compound	method	remark	static dielectric constant
amorphous Y43.2O40.9N15.9	ML-DFT (r2SCAN)	a learned potential made the glass	20.1